Estimates from a network trained on simulations for known or invented materials (not calculations).

crystal & space group & system & functional & remark & result \\
\hline
melt-quenched amorphous silicon-arsenic-tellurium-selenium (17 at.% Si, 48 at.% As, 7 at.% Te and 28 at.% Se) & - & - & ML-DFT-HSE06 & a learned potential made the glass & predicted bandgap energy with band tails omitted 1.99 eV \\
Au(111)/Mg-terminated KMgF$_3$(001) (cubic perovskite structure) & - & - & ML-r²SCAN+rVV10 with HSE06 band edges & - & n-type Schottky barrier height 5.48 eV \\
β-Al$_{0.5}$In$_{0.5}$GaO$_3$/β-(Al$_{0.75}$Ga$_{0.25}$)$_2$O$_3$ interface grown on β-Al$_{0.5}$In$_{0.5}$GaO$_3$($\bar{2}$01) & - & - & an ML model of a dielectric-dependent hybrid + SOC & this method failed a lab check & barrier height for electrons going from β-Al$_{0.5}$In$_{0.5}$GaO$_3$ to β-Al$_{1.5}$Ga$_{0.5}$O$_3$ 0.89 eV \\
orthorhombic Sr$_4$In$_3$Ga$_5$Rh$_2$O$_{18}$ & Immm & - & ML-DFT-HSE06 & - & optical permittivity ε$_{opt}$ 4.04 \\
LaTaO4 & I41/a & (001) surface & ML-r²SCAN+rVV10 & - & γ$_{surf}$ 1.02 J/m2 \\
orthorhombic Fe$_2$MoO$_4$ & Fddd & O$_\text{i}$ & ML-DFT-HSE06 & further charges may be stable & (0/−) acceptor level above the valence band 0.92 eV \\
orthorhombic Sr$_2$GeO$_4$ & Pmn2$_1$ & O diffusion via vacancies, ion charge: -2, path: the easiest & ML-r²SCAN on a learned potential's paths & - & E$_m$ 0.41 eV \\
orthorhombic Sc$_2$Co$_2$Si & Immm & - & ML-DFT-r2SCAN & - & room-temperature resistivity 36.5 μΩ·cm \\
Na2Si3BiIr3Se6 & No. 2 & - & ML-DFT-r2SCAN & - & bulk modulus K 68 GPa \\
orthorhombic MgY$_2$Ga$_3$ & Immm & - & ML-DFT-r2SCAN & - & room-temperature resistivity 41.4 μΩ·cm \\
Sr2Fe3SbAs4O14 & P42/mbc & - & ML-DFT-r2SCAN & - & high-frequency dielectric constant ε$_∞$ (r2SCAN) 4.45 \\
rhombohedral VSe & R$\bar{3}$m & - & ML-r²SCAN+rVV10 & - & effective hole mass 2.79 m_e \\